Machine-learning estimates for possibly hypothetical materials (not calculations).

With ML-r2SCAN+rVV10, we obtain for amorphous (In2O3)0.491(B2O3)0.361(ZrO2)0.148 (remark: a learned potential made the glass) an elastic modulus of 93 GPa. With ML-r2SCAN, we obtain for melt-quenched amorphous Fe62Hf7P25Sr6 (remark: a learned potential made the glass; the modulus is about 15% above a fully relaxed glass's) an elastic modulus of 118 GPa. Calculations on glassy Nb0.43La0.37Ti0.2O2.03 with ML-r2SCAN+rVV10 (remark: a learned potential made the glass) yield an elastic modulus of 83 GPa. Calculations on amorphous Sn74Ge16Au10 oxide with ML-r2SCAN+rVV10 (remark: a learned potential made the glass) yield an elastic modulus of 109 GPa. Calculations on glassy Si0.75Hf0.21Ta0.04O2.02 with ML-r2SCAN+rVV10 (remark: a learned potential made the glass) yield an elastic modulus of 69 GPa. Calculations on amorphous Ge12Mg11S74Se3 with ML-r2SCAN+rVV10 (remark: a learned potential made the glass) yield an elastic modulus of 16.4 GPa. Calculations on glassy Sb11Se52Sr11Te26 with ML-r2SCAN+rVV10 (remark: a learned potential made the glass) yield an elastic modulus of 20.7 GPa. Calculations on amorphous Ti64Ge19B17 oxynitride with 47% N with ML-r2SCAN+rVV10 (remark: a learned potential made the glass) yield an elastic modulus of 133 GPa. With ML-r2SCAN, we obtain for amorphous Co54B40W6 (remark: a learned potential made the glass; the modulus is about 15% above a fully relaxed glass's) an elastic modulus of 231 GPa. Calculations on glassy C23N16Ni20Si41 (1.775 g/cc) with ML-r2SCAN+rVV10 (remark: a learned potential made the glass) yield an elastic modulus of 91 GPa. Calculations on glassy Al0.86La0.07Y0.07OxNy (N/(N+O) = 0.63) with ML-r2SCAN+rVV10 (remark: a learned potential made the glass) yield an elastic modulus of 179 GPa. With ML-r2SCAN, we obtain for melt-quenched amorphous Fe36Mg51Zr13 (remark: a learned potential made the glass; the modulus is about 15% above a fully relaxed glass's) an elastic modulus of 64 GPa. With ML-r2SCAN+rVV10, we obtain for glassy As23Ge15Sb16Se46 (remark: a learned potential made the glass) an elastic modulus of 20.9 GPa. With ML-r2SCAN+rVV10, we obtain for glassy Ge0.78Al0.22O1.89 (remark: a learned potential made the glass) an elastic modulus of 55 GPa. With ML-r2SCAN+rVV10, we obtain for glassy As34Hf16Se24Te26 (remark: a learned potential made the glass) an elastic modulus of 26.2 GPa. Calculations on glassy Ta0.8Zr0.2O2.4 with ML-r2SCAN+rVV10 (remark: a learned potential made the glass) yield an elastic modulus of 98 GPa. Calculations on glassy B8C14N26Te52 (2.156 g/cc) with ML-r2SCAN+rVV10 (remark: a learned potential made the glass) yield an elastic modulus of 35.8 GPa. With ML-r2SCAN+rVV10, we obtain for glassy As4Sb39Se50Te7 (remark: a learned potential made the glass) an elastic modulus of 19.4 GPa. Calculations on glassy C5H22N13Y60 (1.759 g/cc) with ML-r2SCAN+rVV10 (remark: a learned potential made the glass) yield an elastic modulus of 53 GPa. Calculations on glassy B0.44Si0.42Al0.14O1.71 with ML-r2SCAN+rVV10 (remark: a learned potential made the glass) yield an elastic modulus of 46.9 GPa. With ML-r2SCAN+rVV10, we obtain for glassy In38Se62 (remark: a learned potential made the glass) an elastic modulus of 33.6 GPa. Calculations on glassy Ba0.54La0.46O1.23 with ML-r2SCAN+rVV10 (remark: a learned potential made the glass) yield an elastic modulus of 47.4 GPa. With ML-r2SCAN+rVV10, we obtain for glassy As30S29Se41 (remark: a learned potential made the glass) an elastic modulus of 13.4 GPa. Calculations on glassy Fe57P23Si20 with ML-r2SCAN (remark: a learned potential made the glass; the modulus is about 15% above a fully relaxed glass's) yield an elastic modulus of 167 GPa. Calculations on melt-quenched amorphous Ba89Ga4In7 with ML-r2SCAN+rVV10 (remark: a learned potential made the glass) yield an elastic modulus of 16.5 GPa. With ML-r2SCAN+rVV10, we obtain for glassy In0.59Bi0.31Ga0.1O1.5 (remark: a learned potential made the glass) an elastic modulus of 76 GPa. With ML-r2SCAN+rVV10, we obtain for glassy Al0.53Si0.47OxNy (N/(N+O) = 0.24) (remark: a learned potential made the glass) an elastic modulus of 144 GPa. With ML-r2SCAN+rVV10, we obtain for amorphous B88Ba6La6 oxide (remark: a learned potential made the glass) an elastic modulus of 43.9 GPa. Calculations on amorphous La42Ta35Nb23 oxide with ML-r2SCAN+rVV10 (remark: a learned potential made the glass) yield an elastic modulus of 81 GPa. Calculations on glassy Ge0.57In0.43O1.785 with ML-r2SCAN+rVV10 (remark: a learned potential made the glass) yield an elastic modulus of 85 GPa. Calculations on glassy Zn0.68Al0.16Hf0.1Te0.06O1.24 with ML-r2SCAN+rVV10 (remark: a learned potential made the glass) yield an elastic modulus of 99 GPa. With ML-r2SCAN+rVV10, we obtain for amorphous Bi36Ti36Ge28 oxide (remark: a learned potential made the glass) an elastic modulus of 70 GPa.